Machine-learning estimates, not calculations

| crystal | symmetry | system | method | migration barrier [eV] |
|---|---|---|---|---|
| α-quartz SiO₂ | #154 | migration of the Pd interstitial, q = +2 | estimated HSE06 | 0.51 |